Compound, Functional, Remark, Work of separation with slabs frozen at the interface geometry [J m-2]
largely disordered Al on amorphous ZrO2 with 7 O/nm² between them, ML-r2SCAN meta-GGA, a learned potential made the glass, 3.67
a-HfSiO4 covered by Sr3Tc, ML-r2SCAN meta-GGA, a learned potential made the glass, 2.55
a-Al2O3 covered by Pd3W, ML-r2SCAN meta-GGA, a learned potential made the glass, 1.02
"a-ZrO2 covered by Sb3Al, interfacial oxygen 4.5 nm⁻²", ML-r2SCAN meta-GGA, a learned potential made the glass, 3.03
a-Al2O3 covered by W3Os, ML-r2SCAN meta-GGA, a learned potential made the glass, 2.53
crystalline RhMo on amorphous Al2O3 with 2 O/nm² between them, ML-r2SCAN meta-GGA, a learned potential made the glass, 2.10
a-HfO2 covered by W3Pd, ML-r2SCAN meta-GGA, a learned potential made the glass, 2.26
a-HfO2 covered by Zn3W, ML-r2SCAN meta-GGA, a learned potential made the glass, 1.08